Surrogate-model predictions

platinum (111) on molybdenum phosphide (10-10) was studied in surrogate r2SCAN+rVV10, where its work of separation (WoS) equals 4.08 J m-2.
cubic carbon (100) on aluminum fluoride (01-12) was studied in surrogate r2SCAN+rVV10, where its work of separation (WoS) equals 0.43 J m-2.
zinc-blende boron nitride (110) on ferroelectric orthorhombic hafnium oxide (110) was studied in surrogate r2SCAN+rVV10, where its work of separation (WoS) equals 2.58 J m-2.
Within surrogate r2SCAN+rVV10, MgPdF6 (01-12) on aluminum nitride (11-20) is found to have a work of separation (WoS) of 2.21 J m-2.
TiAlN2 (001) [rock salt (100)] on Ba4As2O (001) was studied in surrogate r2SCAN+rVV10 (remark: this method failed a lab check: work of separation), where its work of separation (WoS) equals 0.83 J m-2.
Fddd TiGe2(001) on Im-3m Li(111) was studied in surrogate r2SCAN+rVV10, where its work of separation (WoS) equals 1.76 J m-2.
Within surrogate r2SCAN+rVV10, P4/mmm CoPt(001) on P-3m1 Ho2O2Se(0001) (remark: this method failed a lab check: work of separation) is found to have a work of separation (WoS) of 1.93 J m-2.
Im-3m Nb(110) on Fm-3m K2S(111) was studied in surrogate r2SCAN+rVV10 (remark: this method failed a lab check: work of separation), where its work of separation (WoS) equals 0.4 J m-2.
Within surrogate r2SCAN+rVV10, barium bromide (001) on cubic cadmium selenide (111)A is found to have a work of separation (WoS) of 0.4 J m-2.
Within surrogate r2SCAN+rVV10, molybdenum (100) on boron arsenate (100) (remark: this method failed a lab check: work of separation) is found to have a work of separation (WoS) of 2.94 J m-2.
Within surrogate r2SCAN+rVV10, I222 Ag2BaSnS4(010) on Cmcm MgTi2O5(001) is found to have a work of separation (WoS) of 0.38 J m-2.
the aluminum (001)/C40-type niobium disilicide (0001) interface was studied in surrogate r2SCAN+rVV10 (remark: this method has passed no lab check, and failed one on pairs that react), where its interfacial cleavage energy equals 2.83 J m-2.